# Properties predicted by machine learning for known or invented materials

## In2GaAlO6 (space group P-1), interstitial In
ML-r²SCAN with HSE06 band edges results
remark: further charges may be stable
(0/1+) donor level above the valence band: 3.59 eV

## Si₆₄Zr₂₉Ca₇ glass
ML-r2SCAN meta-GGA results
remark: a learned potential made the glass; the modulus is about 15% above a fully relaxed glass's
elastic modulus (E): 114 GPa

## Gd₃Mg₂Tl₃Fe₁₃ intermetallic (space group No. 2)
ML-r2SCAN meta-GGA results
shear modulus G: 37.5 GPa

## K4Na2BiP (space group P-6m2)
ML-r²SCAN+rVV10 results
remark: without LO-TO splitting
highest Γ-point phonon frequency: 203 cm⁻¹

## GaAs0.375Sb0.625/AlAs0.1875Sb0.8125 on InAs(001)
ML-HSE06 + SOC results
remark: this method failed a lab check
E_v(GaAs₀.₃₇₅Sb₀.₆₂₅) - E_v(AlAs₀.₁₈₇₅Sb₀.₈₁₂₅): 0.45 eV

## (118̄)-oriented LaCrO₄Cl surface (space group No. 12), from the bulk band edges
ML-r2SCAN meta-GGA results
IP: 7.86 eV

## wurtzite-stannite Ag₂ZnSiS₄
ML-r2SCAN meta-GGA results
remark: without LO-TO splitting
highest Γ-point phonon frequency: 519 cm⁻¹

## Ag(111) on YTaO4(−111) (M′-fergusonite structure)
ML-r²SCAN+rVV10 with HSE06 band edges results
φ_Bn: 1.72 eV

## BaSrScCoO₅ (space group No. 4)
ML-r²SCAN+U results
effective hole mass: 5.4 m0

## Cs2Ba4Sn2Au21 (space group R-3m)
ML-r²SCAN+rVV10 results
shear modulus G: 13.8 GPa

## 58HfO₂–35SrO–7TiO₂ glass (mol%)
ML-r2SCAN meta-GGA results
remark: a learned potential made the glass
static relative permittivity: 16.1

## 96.9GeO₂–3.1Y₂O₃ glass (mol%)
ML-r2SCAN meta-GGA results
remark: a learned potential made the glass
estimated energy gap including band tails: 3.70 eV